Estimated by a model fitted to DFT

monoclinic zirconia (P2₁/c), aluminum hopping between interstitial positions, monoclinic, charge state -1 | ML-r²SCAN | migration barrier 2.17 eV
cubic zinc selenide (F4̄3m), diffusion of selenium-site sulfur via selenium vacancies, zinc-blende, charge state +2 | estimated HSE | migration barrier 1.57 eV
cubic gallium phosphide (F4̄3m), germanium hopping between interstitial positions, zinc-blende, charge state 0 | surrogate HSE | migration barrier 0.82 eV
hexagonal aluminum nitride (P6₃mc), iron hopping between interstitial positions, wurtzite, charge state +3 | ML-predicted r²SCAN | migration barrier 2.07 eV
SiC (F-43m), Cd migration by the vacancy mechanism, 3C, on Si's site, paired with a vacancy of Si, charge -2 | ML-predicted r²SCAN | migration barrier 4.03 eV
LaAlO3 (R-3c), Hf migration by the interstitial mechanism, rhombohedral, charge +2 | ML-r²SCAN | migration barrier 1.63 eV
GeO2 (P42/mnm), vanadium migration by the interstitial mechanism, rutile, charge +2 | ML-predicted r²SCAN | migration barrier 1.06 eV
orthorhombic hafnium oxide (Pca2₁), bismuth hopping between interstitial positions, polar orthorhombic, charge state +1 | ML-predicted r²SCAN | migration barrier 1.39 eV